Task: estimate the ML-r²SCAN with HSE06 band edges result for Vac_Lu in monoclinic LuAlO3 (LuAP) (C2/m) (under the most favorable growth conditions for the defect) (remark: further charges may be stable).
Answer: formation energy ΔEf with the Fermi level at the center of the bandgap 1.44 eV

Task: estimate the ML-r²SCAN+rVV10 with HSE06 band edges result for Ba_Cd in trigonal Cd2SeO (P3m1) (under the most favorable growth conditions for the defect) (remark: further charges may be stable).
Answer: formation energy ΔEf with the Fermi level at the center of the bandgap 1.17 eV

Task: estimate the ML-r²SCAN with HSE06 band edges result for O_i in orthorhombic Ca3GeO (Pnma) (under the most favorable growth conditions for the defect) (remark: further charges may be stable).
Answer: formation energy ΔEf with the Fermi level at the center of the bandgap 1.80 eV

Task: estimate the ML-r²SCAN with HSE06 band edges result for Mg_Sc in orthorhombic ScTaO4 (scandium tantalate) (Pnc2) (under the most favorable growth conditions for the defect) (remark: further charges may be stable).
Answer: formation energy ΔEf with the Fermi level at the center of the bandgap 0.08 eV

Q: What does ML-r²SCAN+rVV10 with HSE06 band edges give for Cd_i in trigonal ZnCdTe2 (P3m1) (under the most favorable growth conditions for the defect) (remark: further charges may be stable)?
A: The formation energy ΔEf with the Fermi level at the center of the bandgap is 1.59 eV.

Q: What does ML-r²SCAN with HSE06 band edges give for Vac_F in rhombohedral InF3 (indium fluoride) (R-3c) (under the most favorable growth conditions for the defect) (remark: further charges may be stable)?
A: The formation energy ΔEf with the Fermi level at the center of the bandgap is -0.73 eV.

Task: estimate the ML-r²SCAN with HSE06 band edges result for P_S in monoclinic CuPt2S4 (P2/m) (under the most favorable growth conditions for the defect) (remark: further charges may be stable).
Answer: formation energy ΔEf with the Fermi level at the center of the bandgap 1.32 eV

Q: What does ML-r²SCAN+rVV10 with HSE06 band edges give for Be_Zn in tetragonal BeZnTe2 (I-42d) (under the most favorable growth conditions for the defect) (remark: further charges may be stable)?
A: The formation energy ΔEf with the Fermi level at the center of the bandgap is 0.02 eV.